Estimated by a model fitted to DFT

When Ag₂BaSnSe₄(010) deposited on Na₃P(0001) is calculated with estimated r2SCAN+rVV10, the interfacial work of separation is 0.37 J/m².

When NbGa₃(101) deposited on CdBr₂(0001) [4H polytype] is calculated with estimated r2SCAN+rVV10 (remark: this method failed a lab check: work of separation), the interfacial work of separation is 0.29 J/m².

When TiC(110) covered by Au(111) is calculated with estimated r2SCAN+rVV10 (remark: this method has passed no lab check, and failed one on pairs that react), the interfacial work of separation is 2.88 J/m².

We ran estimated r2SCAN+rVV10 on R-3c TeO3(01-12) on Pnma BaCl2(001) and found that its interfacial work of separation is 0.83 J/m².

When Ni₃C(01-12) deposited on LaZn₅(10-10) is calculated with estimated r2SCAN+rVV10, the interfacial work of separation is 3.44 J/m².

We ran estimated r2SCAN+rVV10 on SrO-terminated SrTiO₃(001) covered by Ta(110) (remark: this method failed a lab check: a work of adhesion's change between two substrates) and found that its interfacial work of separation is 1.63 J/m².

We ran estimated r2SCAN+rVV10 on CeO₂(110) covered by V(110) (remark: this method failed a lab check: a work of adhesion's change between two substrates) and found that its interfacial work of separation is 3.28 J/m².

When NiS(11-20) deposited on K₂O(111) is calculated with estimated r2SCAN+rVV10 (remark: this method failed a lab check: work of separation), the interfacial work of separation is 0.75 J/m².

When Pt₆Si₅(001) deposited on ScSb(100) is calculated with estimated r2SCAN+rVV10, the interfacial work of separation is 1.96 J/m².

We ran estimated r2SCAN+rVV10 on As(0001) deposited on ZrSi₂(001) and found that its interfacial work of separation is 0.79 J/m².

We ran estimated r2SCAN+rVV10 on PtIn₂(110) deposited on KBr(110) (remark: this method failed a lab check: work of separation) and found that its interfacial work of separation is 0.44 J/m².

We ran estimated r2SCAN+rVV10 on YGa₂(0001) deposited on Na₂S(111) (remark: this method failed a lab check: work of separation) and found that its interfacial work of separation is 0.57 J/m².

We ran estimated r2SCAN+rVV10 on Ta₂C(0001) covered by CuAu(101) (remark: this method has passed no lab check, and failed one on pairs that react) and found that its interfacial work of separation is 4.09 J/m².

We ran estimated r2SCAN+rVV10 on Nb₂AlC(0001) deposited on NiSi(001) and found that its interfacial work of separation is 4.31 J/m².

When Hf(0001) on B-ended VB2(0001) (aluminium diboride structure) is calculated with estimated r2SCAN+rVV10 (remark: this method has passed no lab check, and failed one on pairs that react), the interfacial work of separation is 7.3 J/m².

When BaAl₂Te₄(100) deposited on MnTe(10-10) is calculated with estimated r2SCAN+rVV10, the interfacial work of separation is 0.29 J/m².

We ran estimated r2SCAN+rVV10 on NbIr₃(111) deposited on YSi(010) and found that its interfacial work of separation is 3.01 J/m².

We ran estimated r2SCAN+rVV10 on DyCl₃(010) deposited on Mg₂NF(101) and found that its interfacial work of separation is 0.49 J/m².

When Pm-3m RuAl(110) on I4/mmm La2O2Te(103) is calculated with estimated r2SCAN+rVV10 (remark: this method failed a lab check: work of separation), the interfacial work of separation is 1.48 J/m².

When V₅Si₃(110) deposited on Ti₂AlC(0001) is calculated with estimated r2SCAN+rVV10, the interfacial work of separation is 4.25 J/m².

When Au(111) on V2O5(001) (shcherbinaite structure) is calculated with estimated r2SCAN+rVV10 (remark: this method failed a lab check: a work of adhesion's change between two substrates), the interfacial work of separation is 0.51 J/m².

When In(001) deposited on NbSe₃(001) is calculated with estimated r2SCAN+rVV10, the interfacial work of separation is 0.63 J/m².

When P63/mmc MoTe2(0001) on I41/amd TbVO4(100) is calculated with estimated r2SCAN+rVV10, the interfacial work of separation is 0.35 J/m².

We ran estimated r2SCAN+rVV10 on CoAl(111) deposited on MoSe₂(0001) (remark: this method failed a lab check: work of separation) and found that its interfacial work of separation is 1.44 J/m².